Surrogate-model predictions

compound & symmetry & system & functional & remark & result \\
\hline
β-silicon carbide & - & substitutional Ti on the C site complexed with interstitial Ni & ML-predicted HSE06 & shallow levels aren't counted & transition level above valence band (+1/0) 1.19 eV \\
ordered Hf₀.₅Zr₀.₅O₂ & Pc & substitutional N on the O site complexed with substitutional Re on the Hf site, an ordered alloy & ML-estimated HSE06 & shallow levels aren't counted & transition level above valence band (-2/-3) 5.06 eV \\
alpha-alumina & R-3c & substitutional Be on the Al site complexed with substitutional Ta on the Al site & estimated HSE06 & shallow levels aren't counted & transition level above valence band (+2/+1) 0.29 eV \\
wurtzite gallium nitride & - & substitutional F on the N site complexed with a N antisite on the Ga site & ML-predicted HSE06 & shallow levels aren't counted & transition level above valence band (0/-1) 2.92 eV \\
monoclinic hafnium oxide & P2₁/c & substitutional Li on the Hf site complexed with substitutional Y on the Hf site & surrogate HSE06 & shallow levels aren't counted & transition level above valence band (-1/-2) 1.4 eV \\
β-gallium oxide & C2/m & substitutional C on the Ga site complexed with a native O interstitial & ML-predicted HSE06 & shallow levels aren't counted & transition level above valence band (+1/-1) 2.67 eV \\
anatase titanium dioxide & - & Ti antisite on the O site complexed with interstitial Li & surrogate HSE06 & shallow levels aren't counted & transition level above valence band (+7/+5) 2.21 eV \\
wurtzite aluminum nitride & - & substitutional Sb on the Al site complexed with a native N interstitial & ML-HSE06 & shallow levels aren't counted & transition level above valence band (+3/+2) 0.55 eV \\
monoclinic ZrO2 & P21/c & Ag on Zr's site next to W on Zr's site & ML-HSE06 & shallow levels aren't counted & transition level above valence band (-2/-3) 4.19 eV \\
C-type yttrium oxide & - & substitutional Ga on the O site complexed with a missing Y atom & surrogate HSE06 & shallow levels aren't counted & transition level above valence band (+4/+2) 1.66 eV \\
diamond cubic silicon & - & substitutional C complexed with interstitial Co & estimated HSE06 & shallow levels aren't counted & transition level above valence band (+1/0) 0.9 eV \\
zinc-blende GaAs & F-43m & La on Ga's site next to interstitial H & ML-predicted HSE06 & shallow levels aren't counted & transition level above valence band (+1/-1) 0.94 eV \\
2H-tungsten diselenide & P6₃/mmc & substitutional Al on the W site complexed with substitutional Ti on the W site & ML-estimated HSE06 & shallow levels aren't counted & transition level above valence band (-1/-2) 0.56 eV \\